Estimated by a model fitted to DFT

ML-HSE06 gives the Pt_C–Sc_Si center in 4H-SiC a binding energy (positive means attraction) for (Pt_C–Sc_Si)²⁺ formed from Pt_C²⁺ + Sc_Si⁰ of 1.9 eV. ML-r2SCAN predicts that diffusion of the Cl_P-Vac_P complex in zincblende InP (F4̄3m, no. 216) (q=+1) has a migration barrier of 2.16 eV. surrogate HSE06 predicts that the Ti_Ga–Hᵢ center in monoclinic Ga₂O₃ has a binding energy (positive means attraction) for neutral defects of 0.02 eV. ML-predicted HSE06 gives N on O's site next to interstitial vanadium (V, which isn't a vacancy) in HfO2 (Pca21) a binding energy (positive means attraction) for Fermi level at the host's own trapped hole's level of -2.22 eV. surrogate HSE06 predicts that the In_Si–Mg_Si center in beta-Si₃N₄ (P6₃/m, no. 176) (remark: shallow levels aren't counted) has a (2−/−) thermodynamic transition level below the conduction band edge of 4.41 eV.